Machine-learning estimates, not calculations

o-hafnium oxide (space group No. 29), pair made of a tungsten substitutional on hafnium and a boron substitutional on hafnium (W$_{\mathrm{Hf}}$–B$_{\mathrm{Hf}}$) by ML-predicted HSE06 (remark: shallow levels aren't counted) -> (-2/-3) defect level above the top of the valence band 5.17 eV
gallium nitride, pair made of a fluorine interstitial and a chromium interstitial (F$_{\mathrm{i}}$–Cr$_{\mathrm{i}}$) by ML-predicted HSE06 (remark: shallow levels aren't counted) -> (+2/+1) defect level above the top of the valence band 0.8 eV
α-quartz germanium dioxide, C$_{\mathrm{i}}$ diffusion, doubly negative by estimated r2SCAN -> migration barrier 1.89 eV
zinc telluride, P$_{\mathrm{i}}$ diffusion, triply positive by ML-r2SCAN -> migration barrier 0.98 eV
gallium arsenide, pair made of a titanium substitutional on gallium and a sodium substitutional on gallium (Ti$_{\mathrm{Ga}}$–Na$_{\mathrm{Ga}}$) by ML-HSE06 (remark: shallow levels aren't counted) -> (0/-1) defect level above the top of the valence band 0.04 eV
ZnSe (space group F-43m), W migration by the interstitial mechanism, zinc-blende, charge +6 by ML-r2SCAN -> migration barrier 2.11 eV
aluminum nitride, pair made of a titanium substitutional on aluminum and a rhenium substitutional on aluminum (Ti$_{\mathrm{Al}}$–Re$_{\mathrm{Al}}$) by ML-predicted HSE06 (remark: shallow levels aren't counted) -> (+1/0) defect level above the top of the valence band 3.34 eV
cuprite cuprous oxide, pair made of a zirconium substitutional on copper and a magnesium substitutional on copper (Zr$_{\mathrm{Cu}}$–Mg$_{\mathrm{Cu}}$) by estimated HSE06 (remark: shallow levels aren't counted) -> (+2/+1) defect level below the bottom of the conduction band 1.02 eV
4H-silicon carbide, Ti$_{\mathrm{i}}$ diffusion, net charge +4 by ML-predicted r2SCAN -> migration barrier 2.54 eV
tetragonal zirconia, Sb$_{\mathrm{i}}$ diffusion, triply positive by surrogate r2SCAN -> migration barrier 2.05 eV
HfSiO4 (space group I41/amd), S on O's site next to Sb on Si's site by ML-predicted HSE06 -> complex binding energy for (S$_{\mathrm{O}}$–Sb$_{\mathrm{Si}}$)′′′ from S$_{\mathrm{O}}^{×}$ + Sb$_{\mathrm{Si}}$′′′ (isolated defects minus complex) 1.23 eV
anatase titanium dioxide (space group No. 141), pair made of a niobium substitutional on titanium and a carbon substitutional on titanium (Nb$_{\mathrm{Ti}}$–C$_{\mathrm{Ti}}$) by estimated HSE06 -> complex binding energy for (C$_{\mathrm{Ti}}$–Nb$_{\mathrm{Ti}}$)$^{•}$ from C$_{\mathrm{Ti}}^{×}$ + Nb$_{\mathrm{Ti}}^{•}$ (isolated defects minus complex) 0.18 eV
alpha-alumina, pair made of a silicon substitutional on aluminum and an iodine substitutional on oxygen (Si$_{\mathrm{Al}}$–I$_{\mathrm{O}}$) by ML-predicted HSE06 -> complex binding energy for (I$_{\mathrm{O}}$–Si$_{\mathrm{Al}}$)$^{••••}$ from I$_{\mathrm{O}}^{•••}$ + Si$_{\mathrm{Al}}^{•}$ (isolated defects minus complex) -0.96 eV
quartz (silica) (space group No. 154), pair made of a sulfur substitutional on oxygen and a phosphorus substitutional on silicon (S$_{\mathrm{O}}$–P$_{\mathrm{Si}}$) by ML-predicted HSE06 -> complex binding energy for (P$_{\mathrm{Si}}$–S$_{\mathrm{O}}$)$^{••}$ from P$_{\mathrm{Si}}^{•}$ + S$_{\mathrm{O}}^{•}$ (isolated defects minus complex) -1.28 eV
cubic diamond (carbon), pair made of a manganese interstitial and substitutional arsenic (Mn$_{\mathrm{i}}$–As$_{\mathrm{C}}$) by ML-HSE06 -> complex binding energy for (As$_{\mathrm{C}}$–Mn$_{\mathrm{i}}$)$^{•••}$ from As$_{\mathrm{C}}^{•}$ + Mn$_{\mathrm{i}}^{••}$ (isolated defects minus complex) -1.64 eV
WS2 (space group P63/mmc), Br migration by the interstitial mechanism, bulk 2H, charge +1 by ML-estimated r2SCAN -> migration barrier 0.75 eV
zinc-blende InP (space group F-43m), Lu on In's site next to a vacancy of In by ML-predicted HSE06 -> complex binding energy for (Lu$_{\mathrm{In}}$–V$_{\mathrm{In}}$)$^{×}$ from Lu$_{\mathrm{In}}^{×}$ + V$_{\mathrm{In}}^{×}$ (isolated defects minus complex) 0.2 eV
germanium, pair made of a potassium interstitial and substitutional sulfur (K$_{\mathrm{i}}$–S$_{\mathrm{Ge}}$) by ML-HSE06 -> complex binding energy for (S$_{\mathrm{Ge}}$–K$_{\mathrm{i}}$)$^{×}$ from S$_{\mathrm{Ge}}^{×}$ + K$_{\mathrm{i}}^{•}$ + e⁻ (isolated defects minus complex) 0.7 eV
aluminum arsenide, pair made of a hydrogen interstitial and an arsenic vacancy (H$_{\mathrm{i}}$–V$_{\mathrm{As}}$) by estimated HSE06 (remark: shallow levels aren't counted) -> (+2/0) defect level above the top of the valence band 0.83 eV
tetragonal SrTiO3 (space group I4/mcm), Ba on Sr's site next to a vacancy of Ti by surrogate HSE06 -> complex binding energy for n-type limit, E$_{F}$ = E$_{c}$ (isolated defects minus complex) -0.1 eV
bixbyite scandium oxide, W$_{\mathrm{i}}$ diffusion, doubly positive by surrogate r2SCAN -> migration barrier 2.32 eV
β-Ga2O3 (space group C2/m), P on O's site next to interstitial O by surrogate HSE06 -> complex binding energy for (P$_{\mathrm{O}}$–O$_{\mathrm{i}}$)′′′ from P$_{\mathrm{O}}$′ + O$_{\mathrm{i}}$′′ (isolated defects minus complex) -0.15 eV
beta-silicon nitride, pair made of an antimony substitutional on silicon and a hafnium substitutional on silicon (Sb$_{\mathrm{Si}}$–Hf$_{\mathrm{Si}}$) by ML-HSE06 (remark: shallow levels aren't counted) -> (-1/-2) defect level above the top of the valence band 4.88 eV
disilicon dinitride oxide (space group No. 36), pair made of a sodium interstitial and an indium substitutional on silicon (Na$_{\mathrm{i}}$–In$_{\mathrm{Si}}$) by surrogate HSE06 -> complex binding energy for neutral pair from neutral constituents (isolated defects minus complex) 6.01 eV
alpha-tin monoxide (space group No. 129), pair made of a germanium substitutional on tin and a germanium substitutional on tin (Ge$_{\mathrm{Sn}}$–Ge$_{\mathrm{Sn}}$) by surrogate HSE06 -> complex binding energy for p-type limit, E$_{F}$ = E$_{v}$ (isolated defects minus complex) -0.03 eV
Y2O3 (space group Ia-3), Cl migration by the interstitial mechanism, bixbyite, charge +1 by ML-r2SCAN -> migration barrier 1.67 eV
rock-salt titanium carbide, diffusion of carbon-site lanthanum via carbon vacancies by surrogate r2SCAN -> migration barrier 5.3 eV
rutile tin dioxide (space group No. 136), pair made of a sodium interstitial and a boron substitutional on tin (Na$_{\mathrm{i}}$–B$_{\mathrm{Sn}}$) by ML-estimated HSE06 (remark: shallow levels aren't counted) -> (+2/+1) defect level above the top of the valence band 0.12 eV
nickel, diffusion of nickel-site lithium via nickel vacancies by estimated r2SCAN -> migration barrier 1.14 eV
ZnS (space group F-43m), Co migration by the interstitial mechanism, zinc-blende, charge 0 by ML-estimated r2SCAN -> migration barrier 0.44 eV
gallium phosphide, pair made of a fluorine interstitial and a cobalt interstitial (F$_{\mathrm{i}}$–Co$_{\mathrm{i}}$) by ML-predicted HSE06 -> complex binding energy for (Co$_{\mathrm{i}}$–F$_{\mathrm{i}}$)$^{••}$ from Co$_{\mathrm{i}}^{•}$ + F$_{\mathrm{i}}^{•}$ (isolated defects minus complex) -0.02 eV
hexagonal boron nitride, pair made of a niobium substitutional on boron and an iron substitutional on boron (Nb$_{\mathrm{B}}$–Fe$_{\mathrm{B}}$) by estimated HSE06 (remark: shallow levels aren't counted) -> (-1/-2) defect level below the bottom of the conduction band 0.06 eV